## hexagonal MgBeGa3Sn2As3P4 (P63/mmc)
ML-DFT (r2SCAN) results
effective mass of holes: 0.4 m₀

## CsZr4Pd10Al4As2 (I4/mmm)
ML-DFT (r2SCAN) results
shear modulus G: 32 GPa

## amorphous B10Ti77Zr13 alloy
ML-DFT (r2SCAN) results
remark: a learned potential made the glass
formation energy per atom: 0.0 eV atom⁻¹

## Os (10-10)/1L-BiOI
ML-r2SCAN+rVV10 with HSE06 band edges results
remark: this method failed a lab check
barrier height ΦBn: -0.4 eV

## Y2Si5 (P21/m)
ML-DFT (r2SCAN) results
formation energy per atom: -0.5 eV atom⁻¹

## tetragonal Fe5Zn3Sb (I4/m)
ML-DFT (r2SCAN) results
estimated energy gap: 0.0 eV

## tetragonal La2GeWO8 (I-4)
ML-DFT (r2SCAN) results
bulk elastic modulus: 131 GPa

## CaSi/AlSb (110)
ML-DFT (r2SCAN) results
interfacial energy per unit area (γ_int): -0.1 J/m^2

## hexagonal Si12Te7Ir4O (P63/mmc)
ML-DFT (r2SCAN) results
shear modulus G: 40 GPa

## rhombohedral Ni2ScSbO6 (R3), temperature: 300 K
ML-DFT (r2SCAN) results
isotopically pure lattice thermal conductivity: 14 W m⁻¹ K⁻¹

## orthorhombic BaBi2Se4 (Cmcm), (010)-oriented surface
ML-DFT (r2SCAN) results
ionization potential (IP): 5.5 eV

## amorphous In24Se76
ML-DFT (r2SCAN) results
remark: a learned potential made the glass
static dielectric constant ε0: 16

## Fe2NbGa (Fm-3m), (110) surface
an ML model of the study of adsorption in HSE06 (starting from r2SCAN's structures) results
HSE06-calculated carbon adsorption energy ΔE_C: 1.0 eV

## monoclinic Li18In8B4H9N21 (P21/m)
ML-r2SCAN+rVV10 results
estimated energy gap: 2.0 eV

## trigonal K3CuFe2O8 (P-3m1)
ML-r2SCAN+U results
estimated energy gap: 0.7 eV

## cubic dibarium silicide (Ba2Si) (Fm-3m), (111)-oriented surface
ML-DFT (r2SCAN) results
ionization potential (IP): 1.9 eV

## KCu2VSe4 (Ama2)
ML-DFT (r2SCAN) results
effective mass of holes: 1.2 m₀

## amorphous As40Sb9Ge5Se38Te8
an ML model of a learned potential results
density: 4.6 g cm⁻³

## Zn0.5Mg0.5S0.625Se0.375/Al0.25Ga0.75As on GaAs(110)
ML-HSE06 + SOC results
remark: this method failed a lab check
VBM of Zn0.5Mg0.5S0.625Se0.375 relative to Al0.25Ga0.75As: -1.7 eV

## crystalline TiHfN2 deposited on a-ZrO2, with 7 O/nm² at the interface
ML-DFT (r2SCAN) results
remark: a learned potential made the glass; this method failed a lab check
Φm,eff: 4.7 eV

## bcc chromium metal, dilute solid solution of palladium
ML-DFT (r2SCAN) results
solution enthalpy referenced to the pure solute element: 0.5 eV

## tetragonal YFeCuGe2 (I-4m2), (100)-oriented surface
an ML model of the study of adsorption in HSE06 (starting from r2SCAN's structures) results
HSE06-calculated hydrogen adsorption energy ΔE_H: -0.5 eV

## monolayer PdSe2 on Al(111)
ML-r2SCAN+rVV10 results
unrelaxed work of separation W_sep: 2.3 J/m^2

## orthorhombic Sc3SiSb2 (Immm)
ML-DFT-PBEsol results
bulk resistivity at room temperature: 24 μΩ·cm

## cubic CrTi3Se6 (Ia-3)
ML-DFT (r2SCAN) results
shear modulus G: 41 GPa

## KTlYInSe4 (P2/m), at 300 K
ML-DFT (r2SCAN) results
isotopically pure lattice thermal conductivity: 1.0 W m⁻¹ K⁻¹

## tetragonal FrMg2SnS4Br (I4/mcm)
ML-r2SCAN+rVV10 results
remark: without LO-TO splitting
top zone-centre optical mode: 422 1/cm

## AlSb0.1875As0.8125–Al0.5In0.5As heterointerface grown on GaAs(001)
ML-HSE06 + SOC results
remark: this method failed a lab check
VBM of AlAs0.8125Sb0.1875 relative to In0.5Al0.5As: 0.0 eV

## tetragonal Sc6SbP3N2 (I422)
ML-r2SCAN, quasi-harmonic to first order results
αV/3 at 300 K (r2SCAN): 10 ppm/K

## trigonal cadmium tin nitride (CdSnN2) (P31)
ML-hybrid DFT (HSE06) results
optical permittivity ε_opt: 7.2

## Mn5GaAl2 (I4/mmm)
ML-DFT (r2SCAN) results
unscreened plasma frequency: 3.3 eV

## orthorhombic Ga5O12 (Pbcn)
ML-hybrid DFT (HSE06) results
optical permittivity ε_opt: 3.6